interface between Be<sub>5</sub>Au and AlAs (110) by ML-r²SCAN -> interface energy 1.15 J/m²
interface between Eu and InAlP<sub>2</sub> (001) by ML-r²SCAN -> interface energy -2.60 J/m²
interface between Nb<sub>3</sub>Te and GaN (10-10) by ML-r²SCAN -> interface energy 1.04 J/m²
interface between RhGe and Cd<sub>2</sub>SeTe (110) by ML-r²SCAN -> interface energy 1.01 J/m²
interface between RuB<sub>2</sub> and CdZnTe<sub>2</sub> (001) by ML-r²SCAN -> interface energy 1.58 J/m²
interface between AuSn and ZnSe (110) by ML-r²SCAN -> interface energy 0.70 J/m²
interface between LaRh<sub>2</sub> and AlGaSb<sub>2</sub> (001) by ML-r²SCAN -> interface energy -0.18 J/m²
interface between YPb<sub>3</sub> and Ge (100) by ML-r²SCAN -> interface energy 0.20 J/m²